These calculated values have been blurred a little, so none is exact.

Question: For a defect pair of F at the O position and H in an interstitial position in rutile O2Sn, what is the E_bind (> 0 is attractive) for n-type limit, EF = Ec in approximate DFT-HSE06? Answer: -0.39 eV.
For P in place of N at the interface of Al0.25Ga0.75N on GaN(0001) (2.85×10¹⁴ per cm²), the energy of segregation to the interface from within GaN expected from approximate DFT-HSE06 is about 0.03 eV.
Next is the junction between InAs and Ga0.3125Al0.6875Sb, (001) orientation, at the in-plane lattice constant of InAs, where approximate HSE06 + spin-orbit coupling puts the Ev(first layer) - Ev(second layer) at -0.39 eV.
Note that the approximate r2SCAN+rVV10 with HSE06 band edges Ec(top layer) - Ec(bottom layer) for In2Se3-oct on GaTe is -1.82 eV.
We consider BaSi3 on top of ZrO2 (remark: a learned potential made the glass; doubtful), for which the approximate r2SCAN with HSE06 band edges Schottky barrier height for holes is 4.65 eV.
Approximate DFT-r2SCAN puts the upper bound for the barrier height of long-range 3-D migration for interstitial Mn (Mn_{i}) diffusion in monoclinic O2Zr (doubly positive, unpaired electrons: 3) (remark: If the spin changes on the way, to 5 unpaired electrons, the barrier in r2SCAN could be as low as 2.84 eV; If the spin changes on the way, to 5 unpaired electrons, the barrier in HSE06 could be as low as 2.46 eV) at about 3.49 eV.
For interstitial Zr (Zr_{i}) diffusion in ordered crystalline GaInO4Zn (net charge +4) (remark: In r2SCAN a form with the displaced host atom further from the guest, or the host further rearranged, lies up to 0.9 eV below the lowest compact form), approximate DFT-r2SCAN gives the Em along [0 1 0] as 1.41 eV.
